# A fitted model's guesses for materials that may not exist (not simulated directly)

With ML-r2SCAN+rVV10 with HSE06 band edges, we obtain for the 6H SiC(10-10)/PbCl2(101) heterojunction an E_v(SiC) - E_v(PbCl2) of 1.46 eV.
Calculations on the MgPSe3(0001)/BaSnO3(100) heterojunction with ML-r2SCAN+rVV10 with HSE06 band edges yield an E_v(MgPSe3) - E_v(BaSnO3) of -0.29 eV.
With ML-r2SCAN+rVV10 with HSE06 band edges, we obtain for the SrS(100)/Ge(110) heterojunction an E_v(SrS) - E_v(Ge) of -2.20 eV.
With ML-r2SCAN+rVV10 with HSE06 band edges, we obtain for the SnS2(0001)/Cu2SiS3(010) heterojunction an E_v(SnS2) - E_v(Cu2SiS3) of -1.22 eV.
With ML-r2SCAN+rVV10 with HSE06 band edges, we obtain for the Ba2CaWO6(101)/Ag3AsSe3(11-20) heterojunction an E_v(Ba2CaWO6) - E_v(Ag3AsSe3) of -1.77 eV.
Calculations on the Sc2O3(110)/Ba2SnO4(001) heterojunction with ML-r2SCAN+rVV10 with HSE06 band edges yield an E_v(Sc2O3) - E_v(Ba2SnO4) of -0.11 eV.
Calculations on Pbca ZnAs(010) on I-42d SiO2(101) with ML-r2SCAN+rVV10 with HSE06 band edges yield an E_v(ZnAs) - E_v(SiO2) of 4.32 eV.
Calculations on the Li2O(111)/TiO2(112) [I41/amd] heterojunction with ML-r2SCAN+rVV10 with HSE06 band edges yield an E_v(Li2O) - E_v(TiO2) of 2.47 eV.
With ML-r2SCAN+rVV10 with HSE06 band edges, we obtain for R3m BaTiO3(11-20) on Fm-3m HgF2(110) an E_v(BaTiO3) - E_v(HgF2) of 1.61 eV.
Calculations on the Ca2Sn(101)/ThOSe(001) heterojunction with ML-r2SCAN+rVV10 with HSE06 band edges yield an E_v(Ca2Sn) - E_v(ThOSe) of 1.56 eV.
Calculations on Ia-3 Lu2O3(100) on P42/nmc ZrO2(001) with ML-r2SCAN+rVV10 with HSE06 band edges yield an E_v(Lu2O3) - E_v(ZrO2) of 1.03 eV.
With ML-r2SCAN+rVV10 with HSE06 band edges, we obtain for the Gd2Ti2O7(100)/Ga2Te5(100) heterojunction (remark: 4f levels left out) an E_v(Gd2Ti2O7) - E_v(Ga2Te5) of -1.90 eV.
With ML-r2SCAN+rVV10 with HSE06 band edges, we obtain for I-42m Zr3GeO8(101) on Pnma Sb2Se3(101) an E_v(Zr3GeO8) - E_v(Sb2Se3) of -2.16 eV.
With ML-r2SCAN+rVV10 with HSE06 band edges, we obtain for Cm InGa3N4(010) [wurtzite (11-20)] on I41/amd TiO2(101) an E_v(InGa3N4) - E_v(TiO2) of 2.02 eV.
With ML-r2SCAN+rVV10 with HSE06 band edges, we obtain for the AlAs(100)/Cu3TaSe4(100) heterojunction an E_v(AlAs) - E_v(Cu3TaSe4) of 1.25 eV.
Calculations on the CaSnF6(01-12)/MoSe2(0001) heterojunction with ML-r2SCAN+rVV10 with HSE06 band edges yield an E_v(CaSnF6) - E_v(MoSe2) of -5.92 eV.
With ML-r2SCAN+rVV10 with HSE06 band edges, we obtain for the Ga2AsP(001) [zincblende (100)]/Tl2PtCl6(100) heterojunction an E_v(Ga2AsP) - E_v(Tl2PtCl6) of 2.18 eV.
Calculations on the As2Te3(201)/orthorhombic SrZrO3(010) heterojunction with ML-r2SCAN+rVV10 with HSE06 band edges yield an E_v(As2Te3) - E_v(SrZrO3) of 1.69 eV.
Calculations on the Sr2Nb2O7(010)/Na2O(110) heterojunction with ML-r2SCAN+rVV10 with HSE06 band edges yield an E_v(Sr2Nb2O7) - E_v(Na2O) of -1.96 eV.
Calculations on the NaN3(01-12)/ScAl3N4(010) [wurtzite (11-20)] heterojunction with ML-r2SCAN+rVV10 with HSE06 band edges yield an E_v(NaN3) - E_v(ScAl3N4) of -1.05 eV.
With ML-r2SCAN+rVV10 with HSE06 band edges, we obtain for the KPrO2(10-14)/MgGeP2(110) heterojunction (remark: 4f levels left out) an E_v(KPrO2) - E_v(MgGeP2) of -1.37 eV.
Calculations on the Ca4Bi2O(001)/BaS3(001) heterojunction with ML-r2SCAN+rVV10 with HSE06 band edges yield an E_v(Ca4Bi2O) - E_v(BaS3) of 2.36 eV.
With ML-r2SCAN+rVV10 with HSE06 band edges, we obtain for the BPO4(100)/MgF2(100) heterojunction an E_v(BPO4) - E_v(MgF2) of 0.71 eV.
With ML-r2SCAN+rVV10 with HSE06 band edges, we obtain for the Rb2S(111)/NaMgAs(001) heterojunction an E_v(Rb2S) - E_v(NaMgAs) of -1.16 eV.
With ML-r2SCAN+rVV10 with HSE06 band edges, we obtain for R-3m NaHF2(01-12) on P212121 GeF2(101) an E_v(NaHF2) - E_v(GeF2) of -2.91 eV.
With ML-r2SCAN+rVV10 with HSE06 band edges, we obtain for I-42d ZnGeAs2(110) on Fm-3m CrN(100) an E_v(ZnGeAs2) - E_v(CrN) of 0.51 eV.
With ML-r2SCAN+rVV10 with HSE06 band edges, we obtain for the CaNb2O6(100)/GaAs(110) heterojunction an E_v(CaNb2O6) - E_v(GaAs) of -2.09 eV.
With ML-r2SCAN+rVV10 with HSE06 band edges, we obtain for the RbNdO2(0001)/InSe(0001) [P-6m2] heterojunction (remark: 4f levels left out) an E_v(RbNdO2) - E_v(InSe) of 0.64 eV.
Calculations on I4/mmm Ba2SnO4(001) on I-4 Cu2ZnSnSe4(100) with ML-r2SCAN+rVV10 with HSE06 band edges yield an E_v(Ba2SnO4) - E_v(Cu2ZnSnSe4) of -0.57 eV.
With ML-r2SCAN+rVV10 with HSE06 band edges, we obtain for the Ca3BiN(100)/Ca2Sn(100) heterojunction an E_v(Ca3BiN) - E_v(Ca2Sn) of -0.04 eV.
With ML-r2SCAN+rVV10 with HSE06 band edges, we obtain for P-4m2 InGaSb2(100) [zincblende (110)] on Pnma CsPbBr3(010) an E_v(InGaSb2) - E_v(CsPbBr3) of 1.22 eV.
Calculations on the Ga7Te10(01-12)/AlInN2(010) [wurtzite (10-10)] heterojunction with ML-r2SCAN+rVV10 with HSE06 band edges yield an E_v(Ga7Te10) - E_v(AlInN2) of 1.23 eV.